Values estimated by a neural network for known or invented materials (not simulated directly):

- hexagonal Yb4OCl6 (#186), Cl_{i} migration, ion charge: 3, path: the easiest: ML-HSE06 on a learned potential's paths migration energy ΔE_m 0.53 eV
- monoclinic Ge2W9O27 (#8): ML-r2SCAN+U+rVV10 bulk elastic modulus 115 GPa
- cubic Os2CaSn (#225), Sn_Ca + Ca_Sn antisite pair, charge: 0: ML-DFT (r2SCAN) close anti-site pair energy 0.70 eV
- HfRh (P4/nmm), (001) surface: ML-DFT (r2SCAN) WF 4.25 eV
- rhombohedral Ba2Hf7O16 (#148), hafnium antisite on the barium site, defect formation energy minimized over growth conditions: ML-r2SCAN with HSE06 band edges (remark: further charges may be stable) defect formation energy at mid-gap -1.81 eV
- rhombohedral Na4Sc3PuS8 (#166): ML-r2SCAN+rVV10 estimated band gap E_g 0.69 eV
- amorphous Co70Nb20Zr10: ML-DFT (r2SCAN) (remark: a learned potential made the glass) formation energy 0.03 eV/atom
- Li4MgPtO4 (C2/m): ML-HSEsol electronic part of the relative permittivity (ε_el) 3.86